1. SrAg<sub>2</sub>O<sub>4</sub> (space group No. 88): ML-DFT-r2SCAN (remark: without LO-TO splitting) highest zone-center phonon 601 cm⁻¹
2. La<sub>3</sub>BeAlO<sub>7</sub> (space group No. 173): ML-r2SCAN+U (remark: without LO-TO splitting) highest zone-center phonon 854 cm⁻¹
3. Ge2MoO7 (space group I212121): ML-DFT-r2SCAN (remark: without LO-TO splitting) highest zone-center phonon 1012 cm⁻¹
4. ordered Cs<sub>0.75</sub>K<sub>0.25</sub>Al<sub>0.5</sub>In<sub>0.5</sub>Sn<sub>2</sub> (space group No. 87): ML-r2SCAN+rVV10 (remark: without LO-TO splitting) highest zone-center phonon 273 cm⁻¹
5. Al<sub>2</sub>GeMn<sub>3</sub>O<sub>12</sub> (space group No. 12): ML-r2SCAN+U (remark: without LO-TO splitting) highest zone-center phonon 796 cm⁻¹
6. Ca<sub>3</sub>C<sub>3</sub>Sb<sub>2</sub>O<sub>12</sub> (space group No. 230): ML-r2SCAN+U (remark: without LO-TO splitting) highest zone-center phonon 1398 cm⁻¹
7. Rb2Al2Sn3O10 (space group Fdd2): ML-DFT-r2SCAN (remark: without LO-TO splitting) highest zone-center phonon 858 cm⁻¹
8. ZnFe3(P2O7)2 (space group P21/c): ML-r2SCAN+U (remark: without LO-TO splitting) highest zone-center phonon 1220 cm⁻¹
9. BaCd<sub>5</sub>Se<sub>2</sub>S<sub>4</sub> (space group No. 12): ML-r2SCAN+rVV10 (remark: without LO-TO splitting) highest zone-center phonon 301 cm⁻¹
10. Tl<sub>3</sub>Ni<sub>2</sub>F<sub>7</sub> (space group No. 139): ML-DFT-r2SCAN (remark: without LO-TO splitting) highest zone-center phonon 434 cm⁻¹
11. MgHfN<sub>2</sub> (space group No. 141): ML-DFT-r2SCAN (remark: without LO-TO splitting) highest zone-center phonon 570 cm⁻¹
12. HgBeSe<sub>2</sub> (space group No. 117): ML-HSEsol (remark: without LO-TO splitting) highest zone-center phonon 506 cm⁻¹
13. LuTiTlO<sub>5</sub> (space group No. 4): ML-DFT-r2SCAN (remark: without LO-TO splitting) highest zone-center phonon 761 cm⁻¹
14. Nd<sub>3</sub>NiAlS<sub>7</sub> (space group No. 173): ML-DFT-r2SCAN (remark: without LO-TO splitting) highest zone-center phonon 478 cm⁻¹
15. Zn<sub>2</sub>OS (space group No. 2): ML-DFT-r2SCAN (remark: without LO-TO splitting) highest zone-center phonon 534 cm⁻¹
16. YGa<sub>2</sub>BO<sub>6</sub> (space group No. 15): ML-DFT-r2SCAN (remark: without LO-TO splitting) highest zone-center phonon 1031 cm⁻¹
17. InSi<sub>4</sub>P (space group No. 5): ML-DFT-r2SCAN (remark: without LO-TO splitting) highest zone-center phonon 504 cm⁻¹
18. BiScO<sub>3</sub> (space group No. 161): ML-r2SCAN+U+rVV10 (remark: without LO-TO splitting) highest zone-center phonon 674 cm⁻¹
19. K<sub>2</sub>Li<sub>2</sub>Zn<sub>3</sub>S<sub>5</sub> (space group No. 82): ML-r2SCAN+rVV10 (remark: without LO-TO splitting) highest zone-center phonon 418 cm⁻¹
20. BeS<sub>2</sub> (space group No. 205): ML-DFT-r2SCAN (remark: without LO-TO splitting) highest zone-center phonon 533 cm⁻¹
21. Ca<sub>3</sub>GaAs<sub>3</sub> (space group No. 62): ML-DFT-r2SCAN (remark: without LO-TO splitting) highest zone-center phonon 264 cm⁻¹
22. CaLaCrTiO<sub>6</sub> (space group No. 7): ML-DFT-r2SCAN (remark: without LO-TO splitting) highest zone-center phonon 763 cm⁻¹
23. RbNaZrO<sub>3</sub> (space group No. 139): ML-DFT-r2SCAN (remark: without LO-TO splitting) highest zone-center phonon 719 cm⁻¹
24. CsIn15Cu3Au (space group P21/c): ML-DFT-r2SCAN (remark: without LO-TO splitting) highest zone-center phonon 192 cm⁻¹
25. BaMg<sub>7</sub>Zn<sub>24</sub>O<sub>32</sub> (space group No. 1): ML-DFT-r2SCAN (remark: without LO-TO splitting) highest zone-center phonon 619 cm⁻¹
26. Ba<sub>2</sub>GeIrO<sub>5</sub> (space group No. 46): ML-r2SCAN+U (remark: without LO-TO splitting) highest zone-center phonon 788 cm⁻¹
27. TmLuCl6 (space group #148): ML-DFT-r2SCAN (remark: without LO-TO splitting) highest zone-center phonon 307 cm⁻¹
28. SrGd<sub>4</sub>O<sub>8</sub> (space group No. 166): ML-r2SCAN+U (remark: without LO-TO splitting) highest zone-center phonon 638 cm⁻¹
29. Sb<sub>2</sub>OTe<sub>2</sub> (space group No. 12): ML-r2SCAN+U (remark: without LO-TO splitting) highest zone-center phonon 594 cm⁻¹
30. YHfPaO<sub>6</sub> (space group No. 147): ML-r2SCANh (remark: without LO-TO splitting) highest zone-center phonon 703 cm⁻¹
31. Cs<sub>2</sub>Ca<sub>2</sub>Te<sub>3</sub>As<sub>2</sub>O<sub>15</sub> (space group No. 2): ML-DFT-r2SCAN (remark: without LO-TO splitting) highest zone-center phonon 899 cm⁻¹
32. Cu3PTe2S2 (space group Pmn21): ML-DFT-r2SCAN (remark: without LO-TO splitting) highest zone-center phonon 424 cm⁻¹